Estimated by a model fitted to DFT

Task: estimate the ML-predicted r2SCAN result for interstitial Ru diffusion in rutile titanium dioxide (singly positive).
Answer: migration barrier 1.5 eV

Task: estimate the ML-estimated HSE06 result for As on the Zn site paired with the Fe interstitial in zinc oxide (remark: shallow levels aren't counted).
Answer: triple donor level (2+/3+) above E_v 0.93 eV

Q: What does surrogate HSE06 give for a vacancy of Sn next to interstitial Be in rutile SnO2 in P42/mnm?
A: The E_bind for V(Sn)⁴⁻ + Be(i)²⁺ → (V(Sn)-Be(i))²⁻ (energy released on pairing) is 5.41 eV.

Task: estimate the ML-HSE06 result for substitutional O paired with substitutional Si in germanium.
Answer: E_bind for E_F = E_v + E_g/2 (energy released on pairing) 0.48 eV

Q: What does ML-estimated HSE06 give for the Co interstitial paired with interstitial Si in silicon?
A: The E_bind for Co(i)⁰ + Si(i)¹⁻ → (Co(i)-Si(i))¹⁻ (energy released on pairing) is 1.71 eV.

Q: What does ML-HSE06 give for Ni on the C site paired with Te on the Si site in 4H-silicon carbide (remark: shallow levels aren't counted)?
A: The triple donor level (2+/3+) above E_v is 0.09 eV.

Task: estimate the ML-r2SCAN result for interstitial C diffusion in ordered zinc-blende Si0.5Ge0.5 (singly negative).
Answer: migration barrier 0.74 eV

Q: What does ML-estimated HSE06 give for Br on the O site paired with Si on the Hf site in monoclinic hafnium oxide (remark: shallow levels aren't counted)?
A: The transition level (1+/3+) above E_v is 0.87 eV.

Task: estimate the ML-predicted HSE06 result for Si on Al's site next to interstitial Ni in θ-Al2O3 in C2/m.
Answer: E_bind for Si(Al)¹⁺ + Ni(i)²⁺ → (Si(Al)-Ni(i))³⁺ (energy released on pairing) -1.1 eV

Q: What does ML-HSE06 give for Ba on the Ga site paired with the Be interstitial in gallium nitride?
A: The E_bind for neutral pair from neutral constituents (energy released on pairing) is 3.83 eV.

Q: What does ML-predicted HSE06 give for Si on O's site next to interstitial Mn in β-Ga2O3 in C2/m (remark: shallow levels aren't counted)?
A: The transition level (6+/7+) below E_c is 3.42 eV.

Q: What does ML-predicted r2SCAN give for migration of the Lu(In)–V(In) pair in indium phosphide (triply negative)?
A: The migration barrier is 1.76 eV.

Task: estimate the estimated HSE06 result for Be on the Sn site paired with Mn on the Sn site in tetragonal tin monoxide.
Answer: E_bind for Be(Sn)⁰ + Mn(Sn)⁰ → (Be(Sn)-Mn(Sn))⁰ (energy released on pairing) 0.27 eV

Q: What does ML-predicted HSE06 give for Re on the Ga site paired with the H interstitial in gallium arsenide?
A: The E_bind for n-type limit, E_F = E_c (energy released on pairing) is 0.61 eV.

Q: What does ML-HSE06 give for N on O's site next to interstitial C in α-quartz SiO2 in P3221?
A: The E_bind for N(O)⁰ + C(i)²⁺ → (N(O)-C(i))²⁺ (energy released on pairing) is 2.68 eV.

Q: What does estimated HSE06 give for Al on the Hf site paired with Ti on the Zr site in ordered Hf0.5Zr0.5O2 in Pc (chemically ordered alloy) (remark: shallow levels aren't counted)?
A: The double acceptor level (2−/1−) above E_v is 4.02 eV.

Q: What does estimated r2SCAN give for Re migration by the vacancy mechanism in GaSb in F-43m (zinc-blende, on Ga's site, paired with a vacancy of Ga, charge 0)?
A: The migration barrier is 1.78 eV.

Q: What does ML-HSE06 give for Al on the Zr site paired with the Be interstitial in monoclinic zirconia in P2_1/c?
A: The E_bind for Fermi level at the host's own trapped hole's level (energy released on pairing) is 0.39 eV.

Q: What does ML-estimated HSE06 give for interstitial Pd diffusion in wurtzite beryllium oxide (doubly positive)?
A: The migration barrier is 1.28 eV.

Q: What does surrogate HSE06 give for Ca on Al's site next to Na on La's site in rhombohedral LaAlO3 in R-3c (remark: shallow levels aren't counted)?
A: The double acceptor level (2−/1−) above E_v is 1.04 eV.

Task: estimate the estimated HSE06 result for migration of the Fe(Mg)–V(Mg) pair in magnesium oxide (singly negative).
Answer: migration barrier 2.31 eV

Q: What does ML-HSE06 give for Lu on the Sr site paired with the C interstitial in tetragonal strontium titanate?
A: The E_bind for neutral pair from neutral constituents (energy released on pairing) is 0.71 eV.

Task: estimate the ML-HSE06 result for Na on the Sc site paired with antisite Sc on the O sublattice in cubic scandium oxide in Ia-3 (remark: shallow levels aren't counted).
Answer: transition level (3+/4+) above E_v 0.24 eV

Task: estimate the surrogate r2SCAN result for interstitial Mo diffusion in fluorite-type calcium fluoride (doubly positive).
Answer: migration barrier 2.01 eV